ML estimates for real and hypothetical materials:

Calculations on In0.5Ga0.5As/In0.25Al0.75As0.125P0.875 on GaAs(001) with ML-HSE06 + spin-orbit coupling (remark: this method failed a lab check) yield a conduction band offset ΔE$_c$ (positive if lower in In$_{0.5}$Ga$_{0.5}$As) of 0.3 eV. Calculations on AlAs0.25P0.6875Sb0.0625/GaAs on GaAs(001) with ML-HSE06 + spin-orbit coupling (remark: this method failed a lab check) yield a conduction band offset ΔE$_c$ (positive if lower in AlAs$_{0.25}$P$_{0.6875}$Sb$_{0.0625}$) of 0.2 eV. Calculations on In0.25Al0.75P/Al0.0625Ga0.9375As0.625P0.375 on In0.125Ga0.875As(001) with ML-HSE06 + spin-orbit coupling (remark: this method failed a lab check) yield a conduction band offset ΔE$_c$ (positive if lower in In$_{0.25}$Al$_{0.75}$P) of 0.2 eV. Calculations on In0.375Al0.5Ga0.125Sb/In0.0625Ga0.9375As0.4375Sb0.5625 on In0.375Al0.625As(001) with ML-HSE06 + spin-orbit coupling (remark: this method failed a lab check) yield a conduction band offset ΔE$_c$ (positive if lower in In$_{0.375}$Al$_{0.5}$Ga$_{0.125}$Sb) of -0.2 eV. Calculations on the junction between Mg$_{0.6875}$Hg$_{0.3125}$Te and Al$_{0.25}$In$_{0.75}$Sb, coherently strained to (110)-oriented MgTe with ML-HSE06 + spin-orbit coupling (remark: this method failed a lab check) yield a conduction band offset ΔE$_c$ (positive if lower in Hg$_{0.3125}$Mg$_{0.6875}$Te) of -0.3 eV. Calculations on Al0.75Ga0.25Sb/In0.3125Ga0.6875As0.75Sb0.25 on GaSb(001) with ML-HSE06 + spin-orbit coupling (remark: this method failed a lab check) yield a conduction band offset ΔE$_c$ (positive if lower in Al$_{0.75}$Ga$_{0.25}$Sb) of -1.2 eV. With ML-HSE06 + spin-orbit coupling, we obtain for the junction between AlP$_{0.1875}$As$_{0.8125}$ and In$_{0.25}$Al$_{0.75}$As$_{0.875}$P$_{0.125}$, coherently strained to (001)-oriented GaAs (remark: this method failed a lab check) a conduction band offset ΔE$_c$ (positive if lower in AlAs$_{0.8125}$P$_{0.1875}$) of 0.1 eV. Calculations on the junction between CdSe$_{0.5625}$S$_{0.4375}$ and ZnTe, coherently strained to (001)-oriented InAs$_{0.125}$P$_{0.875}$ with ML-HSE06 + spin-orbit coupling (remark: this method failed a lab check) yield a conduction band offset ΔE$_c$ (positive if lower in CdS$_{0.4375}$Se$_{0.5625}$) of 1.5 eV. Calculations on the junction between Ge$_{0.875}$Si$_{0.125}$ and In$_{0.3125}$Ga$_{0.6875}$As$_{0.6875}$P$_{0.3125}$, coherently strained to (001)-oriented Si$_{0.78125}$Ge$_{0.21875}$ with ML-HSE06 + spin-orbit coupling (remark: this method failed a lab check) yield a conduction band offset ΔE$_c$ (positive if lower in Si$_{0.125}$Ge$_{0.875}$) of -0.1 eV. Calculations on the junction between CdTe$_{0.3125}$S$_{0.6875}$ and CdTe$_{0.8125}$S$_{0.1875}$, coherently strained to (001)-oriented GaSb with ML-HSE06 + spin-orbit coupling (remark: this method failed a lab check) yield a conduction band offset ΔE$_c$ (positive if lower in CdS$_{0.6875}$Te$_{0.3125}$) of 0.3 eV. Calculations on the junction between GaSb$_{0.9375}$As$_{0.0625}$ and CdSe, coherently strained to (110)-oriented CdS$_{0.5625}$Te$_{0.4375}$ with ML-HSE06 + spin-orbit coupling (remark: this method failed a lab check) yield a conduction band offset ΔE$_c$ (positive if lower in GaAs$_{0.0625}$Sb$_{0.9375}$) of -0.5 eV. Calculations on the junction between ZnTe$_{0.5}$Se$_{0.5}$ and Ga$_{0.4375}$Al$_{0.5625}$As, coherently strained to (001)-oriented Al$_{0.0625}$Ga$_{0.9375}$As with ML-HSE06 + spin-orbit coupling (remark: this method failed a lab check) yield a conduction band offset ΔE$_c$ (positive if lower in ZnSe$_{0.5}$Te$_{0.5}$) of 0.0 eV. With ML-HSE06 + spin-orbit coupling, we obtain for the junction between GaSb and Ga$_{0.6875}$Al$_{0.3125}$Sb, coherently strained to (001)-oriented In$_{0.6875}$Ga$_{0.3125}$As (remark: this method failed a lab check) a conduction band offset ΔE$_c$ (positive if lower in GaSb) of 0.1 eV. With ML-HSE06 + spin-orbit coupling, we obtain for the junction between AlP$_{0.5}$As$_{0.5}$ and Ga$_{0.875}$Al$_{0.125}$P, coherently strained to (110)-oriented GaAs (remark: this method failed a lab check) a conduction band offset ΔE$_c$ (positive if lower in AlAs$_{0.5}$P$_{0.5}$) of 0.2 eV. With ML-HSE06 + spin-orbit coupling, we obtain for the junction between InP$_{0.6875}$As$_{0.3125}$ and Al$_{0.875}$Ga$_{0.125}$As$_{0.875}$P$_{0.125}$, coherently strained to (001)-oriented GaAs (remark: this method failed a lab check) a conduction band offset ΔE$_c$ (positive if lower in InAs$_{0.3125}$P$_{0.6875}$) of 0.5 eV. Calculations on In0.5625Al0.4375As/In0.25Ga0.75As on GaSb(001) with ML-HSE06 + spin-orbit coupling (remark: this method failed a lab check) yield a conduction band offset ΔE$_c$ (positive if lower in In$_{0.5625}$Al$_{0.4375}$As) of -0.4 eV. With ML-HSE06 + spin-orbit coupling, we obtain for In0.4375Ga0.5625Sb/Al0.9375Ga0.0625As0.375Sb0.625 on In0.25Al0.75Sb(001) (remark: this method failed a lab check) a conduction band offset ΔE$_c$ (positive if lower in In$_{0.4375}$Ga$_{0.5625}$Sb) of 0.4 eV. Calculations on the junction between In$_{0.4375}$Ga$_{0.5625}$As$_{0.625}$P$_{0.375}$ and Al$_{0.4375}$Ga$_{0.5625}$As$_{0.8125}$P$_{0.1875}$, coherently strained to (001)-oriented GaAs$_{0.5}$P$_{0.5}$ with ML-HSE06 + spin-orbit coupling (remark: this method failed a lab check) yield a conduction band offset ΔE$_c$ (positive if lower in In$_{0.4375}$Ga$_{0.5625}$As$_{0.625}$P$_{0.375}$) of 0.3 eV. Calculations on the junction between Ga$_{0.875}$In$_{0.125}$Sb and AlSb, coherently strained to (001)-oriented Al$_{0.75}$Ga$_{0.25}$Sb with ML-HSE06 + spin-orbit coupling (remark: this method failed a lab check) yield a conduction band offset ΔE$_c$ (positive if lower in In$_{0.125}$Ga$_{0.875}$Sb) of 0.6 eV. Calculations on GaP0.125Sb0.875/AlSb on InAs(001) with ML-HSE06 + spin-orbit coupling (remark: this method failed a lab check) yield a conduction band offset ΔE$_c$ (positive if lower in GaP$_{0.125}$Sb$_{0.875}$) of 0.5 eV. With ML-HSE06 + spin-orbit coupling, we obtain for the junction between Hg$_{0.25}$Cd$_{0.5625}$Mg$_{0.1875}$Te and Hg$_{0.375}$Cd$_{0.625}$S$_{0.3125}$Te$_{0.6875}$, coherently strained to (001)-oriented CdTe (remark: this method failed a lab check) a conduction band offset ΔE$_c$ (positive if lower in Hg$_{0.25}$Cd$_{0.5625}$Mg$_{0.1875}$Te) of -0.5 eV. Calculations on the junction between Ga$_{0.4375}$In$_{0.5625}$As and Ga$_{0.9375}$Al$_{0.0625}$Sb, coherently strained to (001)-oriented InP with ML-HSE06 + spin-orbit coupling (remark: this method failed a lab check) yield a conduction band offset ΔE$_c$ (positive if lower in In$_{0.5625}$Ga$_{0.4375}$As) of 0.9 eV. With ML-HSE06 + spin-orbit coupling, we obtain for the junction between MgS and Al$_{0.875}$In$_{0.125}$P, coherently strained to (110)-oriented GaAs (remark: this method failed a lab check) a conduction band offset ΔE$_c$ (positive if lower in MgS) of -0.4 eV. Calculations on the junction between GaAs and In$_{0.4375}$Ga$_{0.5625}$As$_{0.8125}$Sb$_{0.1875}$, coherently strained to (001)-oriented InAs with ML-HSE06 + spin-orbit coupling (remark: this method failed a lab check) yield a conduction band offset ΔE$_c$ (positive if lower in GaAs) of -0.1 eV. Calculations on the junction between Ga$_{0.5}$In$_{0.5}$As and Ga$_{0.0625}$In$_{0.9375}$P, coherently strained to (001)-oriented In$_{0.25}$Ga$_{0.75}$As with ML-HSE06 + spin-orbit coupling (remark: this method failed a lab check) yield a conduction band offset ΔE$_c$ (positive if lower in In$_{0.5}$Ga$_{0.5}$As) of 0.2 eV. With ML-HSE06 + spin-orbit coupling, we obtain for the junction between In$_{0.375}$Ga$_{0.625}$As$_{0.75}$P$_{0.25}$ and Cd$_{0.4375}$Mg$_{0.5625}$S$_{0.375}$Se$_{0.625}$, coherently strained to (001)-oriented GaAs$_{0.125}$P$_{0.875}$ (remark: this method failed a lab check) a conduction band offset ΔE$_c$ (positive if lower in In$_{0.375}$Ga$_{0.625}$As$_{0.75}$P$_{0.25}$) of -0.1 eV. With ML-HSE06 + spin-orbit coupling, we obtain for AlAs0.8125P0.1875/In0.1875Al0.0625Ga0.75As0.375P0.625 on Ge(110) (remark: this method failed a lab check) a conduction band offset ΔE$_c$ (positive if lower in AlAs$_{0.8125}$P$_{0.1875}$) of 0.1 eV. With ML-HSE06 + spin-orbit coupling, we obtain for the junction between Zn$_{0.8125}$Hg$_{0.1875}$Se and InP, coherently strained to (001)-oriented InAs$_{0.5}$P$_{0.5}$ (remark: this method failed a lab check) a conduction band offset ΔE$_c$ (positive if lower in Hg$_{0.1875}$Zn$_{0.8125}$Se) of 0.1 eV. With ML-HSE06 + spin-orbit coupling, we obtain for the junction between GaSb$_{0.4375}$As$_{0.5625}$ and Al$_{0.8125}$In$_{0.1875}$P, coherently strained to (001)-oriented GaP$_{0.375}$Sb$_{0.625}$ (remark: this method failed a lab check) a conduction band offset ΔE$_c$ (positive if lower in GaAs$_{0.5625}$Sb$_{0.4375}$) of -0.1 eV. Calculations on the junction between In$_{0.125}$Ga$_{0.875}$As$_{0.1875}$Sb$_{0.8125}$ and Al$_{0.0625}$In$_{0.9375}$As, coherently strained to (001)-oriented GaSb with ML-HSE06 + spin-orbit coupling (remark: this method failed a lab check) yield a conduction band offset ΔE$_c$ (positive if lower in In$_{0.125}$Ga$_{0.875}$As$_{0.1875}$Sb$_{0.8125}$) of -0.5 eV. With ML-HSE06 + spin-orbit coupling, we obtain for the junction between In$_{0.625}$Al$_{0.0625}$Ga$_{0.3125}$As and In$_{0.5}$Al$_{0.5}$As$_{0.4375}$P$_{0.5625}$, coherently strained to (001)-oriented GaAs (remark: this method failed a lab check) a conduction band offset ΔE$_c$ (positive if lower in In$_{0.625}$Al$_{0.0625}$Ga$_{0.3125}$As) of 0.7 eV. Calculations on the junction between GaP$_{0.4375}$As$_{0.5625}$ and GaP$_{0.875}$As$_{0.125}$, coherently strained to (001)-oriented AlP with ML-HSE06 + spin-orbit coupling (remark: this method failed a lab check) yield a conduction band offset ΔE$_c$ (positive if lower in GaAs$_{0.5625}$P$_{0.4375}$) of 0.0 eV.